According to ML-r2SCAN, Be2 Nd2 O5 (space group C2/c) (at 300 K) has a lattice thermal conductivity κl in the absence of isotopic disorder of 2.57 W m⁻¹ K⁻¹.
At the ML model of the study of a defect (r²SCAN, against HSE06's band edges) level, As incorporated on the O sublattice in Bi4 O4 Se3 (space group Amm2) (remark: further charges may be stable) shows a defect formation energy (DFE) with EF at the center of the band gap, under defect-favoring growth conditions of 4.05 eV.
At the ML-r²SCAN+rVV10 level, glassy iron-boron-hydrogen (12 at.% Fe, 66 at.% B and 22 at.% H, mass density 2.498 g cm⁻³) (remark: a learned potential made the glass) shows a Young's modulus E of 342 GPa.
According to ML-r²SCAN and r²SCAN+rVV10, O1 Pb1 (space group Pca2₁) has a high-frequency dielectric constant of 6.22.
According to an ML model of a learned potential, glassy Si₂₆.₇Ta₈.₉O₄₁.₉N₂₂.₅ has a volumetric mass density of 4.02 g/cm3.
According to ML-HSEsol, As3 Ga2 H3 Hg1 Te1 (space group Cmc2₁) has a static εr of 11.0.
At the ML-r²SCAN+U level, Cl1 F1 Ni1 (space group P4₂/mmc) shows a hole effective mass mp* of 1.78 m0.
According to ML-r2SCAN, Ru alloyed with Se (T = 500 K) has a GB segregation free energy of -1.25 eV.
At the ML-r²SCAN+rVV10 with HSE06 band edges level, a film of Si₂N₂O(110) on trigonal Si₃N₄(101̄0) shows a ΔEv (Si₂N₂O relative to Si₃N₄) of -0.69 eV.
According to an ML model of a dielectric-dependent hybrid with spin–orbit coupling, the PbSnO₃/BaₓCa₁₋ₓHfO₃ (x = 0.5) interface on PbZrO₃(001) (remark: this method failed a lab check) has a ΔEc (Ba₀.₅Ca₀.₅HfO₃ relative to PbSnO₃) of 2.16 eV.
According to ML-r²SCAN+D4, Hf20Ag2O10N20Se18 (space group P-1) has a shear modulus of elasticity of 30.7 GPa.
At the ML-r²SCAN+rVV10 level, Br6 Rh1 Sc1 (space group Cmc2₁) shows a predicted band gap of 1.58 eV.
According to ML-r2SCAN, amorphous Sr0.56Si0.36Ta0.08O1.004N0.317 (remark: a learned potential made the glass) has a form. energy of -2.69 eV atom⁻¹.
According to an ML model of a dielectric-dependent hybrid with spin–orbit coupling, the BaₓCa₁₋ₓSnO₃ (x = 0.5)/AgTaO₃ interface on SrTiO₃(001) (remark: this method failed a lab check) has a ΔEc (AgTaO₃ relative to Ba₀.₅Ca₀.₅SnO₃) of 0.01 eV.
According to ML-r²SCAN+rVV10, In at infinite dilution in Cu (space group P6₃/mmc) has a heat of solution ΔH_sol from the pure element of 0.30 eV.
At the ML-r²SCAN+rVV10 level, WSe₂(0001)/Si₂N₂O(010) (remark: this method failed a lab check) shows an ideal work of separation of 0.36 J m-2.
At the ML-r2SCAN level, Cl14 Cu7 F13 K8 Nb1 (space group I4̄2m) shows a shear modulus of elasticity of 12.6 GPa.
At the ML-r²SCAN+rVV10 level, glassy Nb-Al-O (cation ratio Nb:Al = 57:43) (remark: a learned potential made the glass) shows an energy of formation from the elements of -2.98 eV atom⁻¹.
According to ML-r²SCAN+rVV10, Sm(0001)/Ba₃V₂O₈(0001) (remark: this method failed a lab check) has an ideal work of separation of 0.95 J m-2.
At the ML-r2SCAN level, Al1 Cr1 Ga2 S6 (space group C2/c) (remark: without LO-TO splitting) shows a highest optical phonon frequency at Γ of 422 cm⁻¹.
According to ML-r²SCAN+rVV10, glassy (Sn₀.₈₁Ge₀.₁₉)O₂ (remark: a learned potential made the glass) has an energy of formation from the elements of -1.71 eV atom⁻¹.
At the ML model of the study of adsorption in HSE06+D4 (starting from r²SCAN+rVV10's structures) level, Al1 Ba3 P3(001) (space group Cmce) shows a S adsorption energy (HSE06+D4) of -1.32 eV.
According to ML-r2SCAN, Ag1 B2 Cd4 S8 Ti1 (space group P321) has a high-frequency dielectric constant of 6.85.
According to ML-r²SCAN+rVV10 with HSE06 band edges, monolayer SnSe2 on TiN(100) (remark: this method failed a lab check) has an electron injection barrier of 0.01 eV.